Formula & Space group & Theory & Shear modulus [GPa] \\
\hline
Ge2SbPt2 & R3m & ML-r2SCAN+rVV10 & 24.0 \\
Rb$_{2}$HfSi$_{2}$O$_{7}$ & P2$_{1}$/m & ML-r2SCAN meta-GGA & 46.0 \\
Fr3LiF4 & C2/m & ML-r2SCAN meta-GGA & 9.1 \\
calcium zirconium selenide (CaZrSe$_{2}$) & R$\bar{3}$m & ML-r2SCAN meta-GGA & 39.8 \\